Approximate values from a learned model for possibly hypothetical materials (not calculations).

crystal, space group, system, functional, migration barrier [eV]
In2S3, No. 206, "sulfur vacancy hopping, ion charge: -2, path: the easiest", ML-HSE06 on a learned potential's paths, 0.9
Th2Pa2O9, No. 164, "thorium vacancy hopping, ion charge: 3, path: the easiest", ML-r2SCAN on a learned potential's paths, 3.3
Dy5O4(SeO3)2Br3, C2/m, "Br migration by the interstitial mechanism, charge: -1, path: the easiest", ML-HSE06 on a learned potential's paths, 0.6
Mn5Fe3, Cmmm, "Mn migration by the vacancy mechanism, path: the easiest", ML-r2SCAN on a learned potential's paths, 0.8
Nb2Cu5GaB2, No. 127, "Cu_i diffusion, path: the easiest", ML-r2SCAN on a learned potential's paths, 0.1
CrTi23O48, No. 8, "titanium vacancy hopping, ion charge: 2, path: the easiest", ML-HSE06 on a learned potential's paths, 1.9
YAg5S4, No. 71, "yttrium vacancy hopping, ion charge: 1, path: the easiest", ML-r2SCAN on a learned potential's paths, 1.5
Ba2(PO4)F, No. 15, "F_i diffusion, ion charge: -1, path: the easiest", ML-r2SCAN on a learned potential's paths, 0.0
BiYO3, Pnma, "O migration by the vacancy mechanism, charge: -2, path: the easiest", ML-HSE06 on a learned potential's paths, 0.6
Ba6Nb5S17, P1, "Ba migration by the interstitial mechanism, charge: 1, path: the easiest", ML-r2SCAN+rVV10 on a learned potential's paths, 1.1
FeAl3, No. 221, "Al_i diffusion, path: the easiest", ML-r2SCAN on a learned potential's paths, 0.5
Ra2Sr3Pd10O10, C2/m, "Pd migration by the vacancy mechanism, charge: 1, path: the easiest", ML-r2SCAN on a learned potential's paths, 1.4
Sr2InBi2BO8, R32, "Sr migration by the interstitial mechanism, charge: 2, path: the easiest", ML-r2SCAN on a learned potential's paths, 0.4
zinc-blende BeTe, -, "tellurium vacancy hopping, ion charge: -2, path: the easiest", ML-HSE06 on a learned potential's paths, 2.4
AlNbO4, No. 13, "aluminum vacancy hopping, ion charge: 3, path: the easiest", ML-r2SCAN on a learned potential's paths, 2.2
Sc2NbFe3Ge2Ru, No. 62, "iron vacancy hopping, path: the easiest", ML-r2SCAN on a learned potential's paths, 1.4
Zr2Nb4Al3C3, No. 15, "niobium vacancy hopping, path: the easiest", ML-r2SCAN on a learned potential's paths, 4.1
AgNO3, No. 18, "oxygen vacancy hopping, ion charge: -2, path: the easiest", ML-r2SCAN on a learned potential's paths, 0.5
Sn5Ta4O15, No. 164, "oxygen vacancy hopping, ion charge: -2, path: the easiest", ML-r2SCAN on a learned potential's paths, 0.8
NiCu2O4, No. 88, "nickel vacancy hopping, ion charge: 2, path: the easiest", ML-r2SCAN on a learned potential's paths, 1.2
Ra4Mn3O10, No. 64, "radium vacancy hopping, ion charge: 2, path: the easiest", ML-r2SCAN+U on a learned potential's paths, 1.9
Bi2Fe2O5, No. 46, "Fe_i diffusion, ion charge: 2, path: the easiest", ML-HSE06 on a learned potential's paths, 1.2
Na2MnCr2Se6, P21/c, "Cr migration by the vacancy mechanism, charge: 3, path: the easiest", ML-HSE06 on a learned potential's paths, 1.3
BiIr2O7, No. 44, "oxygen vacancy hopping, path: the easiest", ML-r2SCAN on a learned potential's paths, 1.2
HfTiSnO6, No. 102, "tin vacancy hopping, ion charge: 3, path: the easiest", ML-r2SCAN on a learned potential's paths, 2.5
Ca2GaGe, No. 11, "germanium vacancy hopping, path: the easiest", ML-r2SCAN on a learned potential's paths, 1.4
HfGe, No. 62, "germanium vacancy hopping, path: the easiest", ML-r2SCAN on a learned potential's paths, 0.7
Na4WSe4S, No. 19, "tungsten vacancy hopping, ion charge: 1, path: the easiest", ML-HSE06 on a learned potential's paths, 1.2
Ba3Gd2O5Se, P4/mmm, "Ba migration by the interstitial mechanism, charge: 2, path: the easiest", ML-HSE06 on a learned potential's paths, 0.2
Ba2Mg3, No. 71, "magnesium vacancy hopping, path: the easiest", ML-r2SCAN on a learned potential's paths, 0.6
Ca2MnTeO6, No. 11, "calcium vacancy hopping, ion charge: 2, path: the easiest", ML-HSE06 on a learned potential's paths, 2.0
NaPbBiSe3, Imm2, "Pb migration by the interstitial mechanism, charge: 1, path: the easiest", ML-HSE06 on a learned potential's paths, 0.6